Estimates for ideal, clean interfaces

Formula & Method & Remark & Work of separation [J/m²] \\
\hline
I-43d Cu15Si4(100) on Cmcm InI(010) & estimated r2SCAN+rVV10 & this method failed a lab check: work of separation & 1 \\
film of orthorhombic FeP$_{2}$(101) on tetragonal AgLaOS(001) & estimated r2SCAN+rVV10 & - & 1.5 \\
P42/nmc ZrO2(001) on Pm-3m K3AuO(100) & estimated r2SCAN+rVV10 & - & 0.7 \\
film of hexagonal TaS$_{2}$(0001) on monoclinic MnPS$_{3}$(001) & estimated r2SCAN+rVV10 & this method failed a lab check: work of separation & 0.3 \\
Fm-3m LaMg3(100) on P63mc ZnO(10-10) & estimated r2SCAN+rVV10 & this method failed a lab check: work of separation & 2.2 \\
Pm-3m TmTl(111) on I4/mcm Ir3Si(101) & estimated r2SCAN+rVV10 & - & 3.7 \\
film of tetragonal KAgO(101) on hexagonal MoTe$_{2}$(0001) & estimated r2SCAN+rVV10 & - & 0.2 \\
film of tetragonal MoSi$_{2}$(001) on A15 W(100) & estimated r2SCAN+rVV10 & - & 5 \\
film of tetragonal Ni$_{3}$P(101) on cubic NaCl(110) & estimated r2SCAN+rVV10 & this method failed a lab check: work of separation & 0.7 \\
P63/mmc Ta2GaC(0001) on P63/mcm Zr5Al3C(10-10) & estimated r2SCAN+rVV10 & - & 4.3 \\
film of β-Ta$_{2}$N(0001) on B2 NdZn(110) & estimated r2SCAN+rVV10 & - & 3.4 \\
film of bct In(001) on cubic CsPbF$_{3}$(100) & estimated r2SCAN+rVV10 & this method failed a lab check: work of separation & 0.4 \\
film of orthorhombic NbB(010) on rhombohedral AgInO$_{2}$(01-12) & estimated r2SCAN+rVV10 & this method failed a lab check: work of separation & 2.7 \\
film of orthorhombic Sr$_{2}$PdO$_{3}$(001) on cubic GaAs(111)A & estimated r2SCAN+rVV10 & - & 1 \\
film of rhombohedral PdCoO$_{2}$(01-12) on orthorhombic Ag$_{3}$Sn(001) & estimated r2SCAN+rVV10 & - & 1.4 \\
film of tetragonal HfH$_{2}$(101) on orthorhombic WP$_{2}$(010) & estimated r2SCAN+rVV10 & - & 2.3 \\